Output of a DFT surrogate (not simulated directly):

When melt-quenched amorphous C:H (19 at.% H, ρ = 2.841 g/cm³) is calculated with ML-r²SCAN+rVV10 (remark: a learned potential made the glass), the Young's modulus is 588 GPa. When melt-quenched amorphous SiPCaOx (Si:P:Ca = 73:17:10) is calculated with ML-r²SCAN+rVV10 (remark: a learned potential made the glass), the Young's modulus is 60 GPa. We ran ML-r²SCAN+rVV10 on amorphous Ta57Al33Ca10 oxynitride with 30% N (remark: a learned potential made the glass) and found that its Young's modulus is 129 GPa. We ran ML-r²SCAN+rVV10 on melt-quenched amorphous SnGeCaAlOx (Sn:Ge:Ca:Al = 53:36:7:4) (remark: a learned potential made the glass) and found that its Young's modulus is 100 GPa.